Machine-learning estimates for real and hypothetical materials (not first-principles results).

* ZrO2 in Pca21, Mg on Zr's site, in the growth that favours it most: ML-r²SCAN with HSE06 band edges (remark: further charges may be stable) defect formation energy at mid-gap 0.18 eV
* amorphous Si60Al23Y17 oxide: ML-hybrid DFT (HSE06) (remark: a learned potential made the glass) predicted Eg including tail states 5.82 eV
* amorphous Si-P-Ti-B-O (cation ratio Si:P:Ti:B = 58:20:16:6): ML-r²SCAN+rVV10 (remark: a learned potential made the glass) modulus of elasticity 59 GPa
* Rb2SiAuO12 in R3: ML-r²SCAN+rVV10 mh* 14.5 m_e
* (10-1)-oriented CsVCl2O surface in P2_1/c: ML-r²SCAN+rVV10 ionization potential 4.04 eV
* V2AlC/InGaAs2(110) metal-semiconductor junction: ML-r²SCAN with HSE06 band edges (remark: this method failed a lab check) n-SBH -0.27 eV
* CsZn(BH4)3 in R3: ML-DFT (r2SCAN) (remark: without LO-TO splitting) top zone-centre optical mode 2498 cm-1
* NbGa2Co4Au in P1: ML-DFT (r2SCAN) bulk modulus 165 GPa
* Li3Zr13PN15 in Cmmm: ML-DFT (r2SCAN) predicted electronic band gap 0.00 eV
* (20-21)-oriented La2Cr2Cu3As5 surface in P3: ML-DFT (r2SCAN) surface energy σ 0.90 J/m2
* CuWRu6 in Pmm2: ML-DFT (r2SCAN) plasma frequency 4.60 eV
* ZrO(CO3) in I-42m: ML-r²SCAN+rVV10 formation energy from the elements -2.51 eV per atom